Estimates from a network trained on simulations for possibly hypothetical materials (not simulated directly)

[ML-r2SCAN] Pd4InSb12 in Im-3, (100) surface: ΔE_H* (r2SCAN) = 0.1 eV
[an ML model of the study of adsorption in HSE06 (starting from r2SCAN+rVV10's structures)] (110) ScCrSi₂ surface in Pbam: HSE06 adsorption energy of CO = -1.9 eV
[ML-RPBE] (113) Rh₃CuB₄ surface in P4/mmm: adsorption energy of atomic hydrogen at the GGA-RPBE level = -0.3 eV
[an ML model of the study of adsorption in HSE06+D4 (starting from r2SCAN's structures)] Mg2SnSiP4 in I-4, (100) surface: adsorption energy ΔE_O calculated with HSE06+D4 = -1.2 eV
[ML-r2SCAN] CaNi10As6 in Pnma, (210) surface: ΔE_H* (r2SCAN) = -0.7 eV
[ML-RPBE] Hf2SnC in P63/mmc, (10-10) surface: adsorption energy of atomic carbon at the GGA-RPBE level = 2.5 eV
[an ML model of the study of adsorption in HSE06 (starting from r2SCAN's structures)] (311̄) Mg₄Ti₁₃ surface in C2/m: HSE06 adsorption energy of CO = -3.5 eV
[ML-RPBE] Zn2GeO4 in R-3, (11-20) surface: energy of adsorption of OH (GGA-RPBE) = 1.1 eV
[ML-RPBE] (015) TlRh₃ surface in Imm2: energy of adsorption of CH₃ (GGA-RPBE) = 0.8 eV
[ML-r2SCAN] (113) PaNi₅Si₃ surface in Cmcm: ΔE_H* (r2SCAN) = -0.8 eV
[ML-RPBE] CaZrNi4 in F-43m, (111) surface: energy of adsorption of OH (GGA-RPBE) = -1.6 eV
[ML-r2SCAN] Y6GeS5 in C2/m, (100) surface: r2SCAN-calculated adsorption energy E_ads for H₂O = -0.9 eV
[ML-RPBE] (001) KAg₃GaTa₃O₁₂ surface in P2₁/m: adsorption energy of atomic hydrogen at the GGA-RPBE level = -1.6 eV
[an ML model of the study of adsorption in HSE06+D4 (starting from r2SCAN+rVV10's structures)] Zr2Ni2Cu in Immm, (112) surface: CO adsorption energy (HSE06+D4) = -2.2 eV
[an ML model of the study of adsorption in HSE06 (starting from r2SCAN's structures)] Li2PtS3 in C2/m, (10-1) surface: F adsorption energy (HSE06) = 0.6 eV
[an ML model of the study of adsorption in HSE06 (starting from r2SCAN's structures)] (010) Ag₅CuMn₃Si₃O₁₂ surface in Pc: HSE06 adsorption energy of H₂O = -0.7 eV